At the ML-r²SCAN level, amorphous Bi61Ge26La13 oxide (remark: a learned potential made the glass) shows a static dielectric constant of 21.
According to ML-r²SCAN, glassy Ga₂O₃–TiO₂–GeO₂ (33.3 mol% Ga₂O₃, 60 mol% TiO₂, 6.7 mol% GeO₂) (remark: a learned potential made the glass) has a static dielectric constant of 17.